Estimates for ideal, clean interfaces

| compound | functional | remark | work of separation [J/m²] |
|---|---|---|---|
| Fd-3m PrPt2(110) on top of I4/mmm Na4OI2(001) | ML-estimated r2SCAN+rVV10 | this method failed a lab check: work of separation | 0.62 |
| Fm-3m HfC(100) on top of R-3m Bi(01-12) | ML-estimated r2SCAN+rVV10 | - | 1.34 |